## non-crystalline Al2O3–HfO2–TiO2–SrO (37.9 mol% Al2O3, 26.2 mol% HfO2, 23.4 mol% TiO2, 12.4 mol% SrO)
ML-r2SCAN+rVV10 results
remark: a learned potential made the glass
mass density ρm: 4.9 g/cm^3

## non-crystalline Si0.35Al0.31Hf0.2Nb0.14O1.67N0.16
ML-r2SCAN+rVV10 results
remark: a learned potential made the glass
mass density ρm: 4.5 g/cm^3

## non-crystalline B2O3–Al2O3–CaO–SiO2 (45.2 mol% B2O3, 28.7 mol% Al2O3, 17.4 mol% CaO, 8.7 mol% SiO2)
ML-r2SCAN+rVV10 results
remark: a learned potential made the glass
mass density ρm: 2.4 g/cm^3

## non-crystalline Ga26Ge15Te42Se17 (at.%)
ML-r2SCAN+rVV10 results
remark: a learned potential made the glass
mass density ρm: 5.2 g/cm^3